Properties predicted by machine learning (not first-principles results)

Formula  Space group  Functional  High-frequency dielectric constant ε∞
lithium indium oxide LiInO2  I41/amd, #141  ML-hybrid DFT (HSE06)  3.7